* Sb3S2 [C2/m], (20-1) surface: ML-r2SCAN+rVV10 E_surf 0.23 J/m²
* Y2MnAl3 [#166], (12-32) surface plane: ML-r2SCAN+rVV10 E_surf 1.65 J/m²
* BPH4 [#19], (010) surface plane: ML-r²SCAN E_surf 0.05 J/m²
* Nb3Ga3N [#227], (111) surface plane: ML-r²SCAN E_surf 1.50 J/m²
* Ni3Sn2 [#164], (01-14) surface plane: ML-r²SCAN E_surf 1.21 J/m²
* Cs16Al16TeSe16S15 [#5], (011) surface plane: ML-r²SCAN E_surf 0.29 J/m²
* Ti7VAg2SnIr5 [P4mm], (110) surface: ML-r²SCAN E_surf 1.82 J/m²
* Hf3O [#191], (0001) surface plane: ML-GGA-PBEsol E_surf 1.96 J/m²